{"compound": "monoclinic Na₃WF₈", "space_group": "C2/c", "method": "ML-r2SCAN+U", "CBM effective mass [m0]": 11.8}
{"compound": "rhombohedral Cs₆ZrTeAs₂O₁₃", "space_group": "R3̄", "method": "ML-r²SCAN", "CBM effective mass [m0]": 0.71}
{"compound": "triclinic Rb₃NaTc₂PbO₁₀", "space_group": "P1̄", "method": "ML-r²SCAN", "CBM effective mass [m0]": 6.0}
{"compound": "monoclinic C₁₄H₁₈O₈", "space_group": "P2₁", "method": "ML-r2SCAN+rVV10", "CBM effective mass [m0]": 8.0}